ML-DFT (r2SCAN) predicts that the (001) surface of monoclinic MgPd2In6 intermetallic (C2/m) has a workfunction of 4.11 eV.
ML-DFT (r2SCAN) gives Ag3AsO4 (Pmn21) a static k value of 10.5.
ML-DFT (r2SCAN) gives BaSn2N2 (R-3m) a bulk modulus B of 42.4 GPa.
ML-DFT (r2SCAN) predicts that the Te impurity in Al at T = 650 K has a free energy of solute segregation to grain boundaries of -1.08 eV.
ML-HSEsol predicts that Na2O (Fm-3m) has a predicted band gap of 3.60 eV.
ML-DFT (r2SCAN) gives the (001) surface of Cs2SeS (P21/c) an ionization energy of 3.16 eV.
ML-r²SCAN+rVV10 predicts that a film of ZrSi2(010) on InGaSb2(100) [zincblende (110)] (remark: this method failed a lab check) has a W_sep of 1.70 J m-2.
ML-DFT (r2SCAN) gives orthorhombic SrMgSiO4 (Pnma) (remark: without LO-TO splitting) a top zone-centre optical mode of 993 cm-1.
an ML model of a dielectric-dependent hybrid+SOC predicts that the Ba0.5Pb0.5Hf0.25Sn0.75O3–SrHf0.25Sn0.75O3 heterointerface, coherently strained to (001)-oriented BiScO3 (remark: this method failed a lab check) has a VBM of Ba0.5Pb0.5Hf0.25Sn0.75O3 relative to SrHf0.25Sn0.75O3 of 0.74 eV.
ML-DFT (r2SCAN) gives tetragonal La2Pd3RhAl4 intermetallic (P-4m2) an elastic shear modulus of 23.5 GPa.
ML-r²SCAN+U predicts that monoclinic La2NiOsO6 (lanthanum nickel osmium oxide) (P2_1/c) (remark: without LO-TO splitting) has a top zone-centre optical mode of 677 cm-1.
ML-r²SCAN+rVV10 gives amorphous Sc oxynitride with 48% N (remark: a learned potential made the glass) a ΔEf of -2.75 eV atom⁻¹.